# Surrogate-model predictions for materials that may not exist (not calculations)

ML-r2SCAN+rVV10 gives HfYSb in No. 129 a shear modulus of 48.0 GPa.
an ML model of a dielectric-dependent hybrid + spin-orbit coupling gives a SrZr₀.₇₅Hf₀.₂₅O₃/Ba₀.₅Pb₀.₅SnO₃ heterostructure, (001) orientation, at the in-plane lattice constant of KTaO₃ (remark: this method failed a lab check) a hole barrier from the first layer into the second of -0.57 eV.
ML-r2SCAN on a learned potential's paths gives zinc vacancy (V_Zn) diffusion in Zn₂Th in No. 181 (path: the easiest) a migration barrier of 0.51 eV.
ML-r2SCAN+rVV10 with HSE06 band edges predicts that an I4₁md TaP (001) contact on P-4m2 AlInAs₂ (100) [zincblende (110)] (remark: this method failed a lab check) has an electron barrier of 0.69 eV.
ML-r2SCAN meta-GGA predicts that the (010) surface of C8H8Ag2CoN6O11 in P-1 has a surface energy of 0.20 J/m2.
ML-r2SCAN with HSE06's shift gives amorphous Hf55Al23Si22 oxide (remark: a learned potential made the glass; this method failed a lab check) an estimated Tauc gap of 5.79 eV.
ML-HSE06 hybrid DFT gives a zirconium-for-yttrium substitution (ZrY) in GaY₃S₆ in No. 36 (remark: further charges may be stable) a transition level above valence band (+1/0) of 2.53 eV.
ML-r2SCAN meta-GGA gives IrB2 in I4/mcm (remark: without LO-TO splitting) a highest zone-center phonon frequency of 792 cm-1.
ML-r2SCAN meta-GGA predicts that SiO₂/HfO₂ (amorphous, oxide dipole layer with In/V = 50/50) (remark: a learned potential made the glass; this method failed a lab check; the HfO2 is largely crystalline) has a threshold shift of -0.144 V.
ML-r2SCAN with HSE06's shift gives a-Mg₂₂.₁Al₁₀.₆Si₅.₉Ti₃.₈O₅₇.₅ (remark: a learned potential made the glass; this method failed a lab check) an estimated Tauc gap of 4.69 eV.
ML-r2SCAN+rVV10 predicts that a Pnma MoO₃ (100)/Pbam PbZrO₃ (001) junction (remark: this method failed a lab check) has a work of separation of 0.52 J/m².
ML-r2SCAN meta-GGA predicts that a dilute P solute in Co in Fm-3m has a heat of solution from its element of -0.62 eV.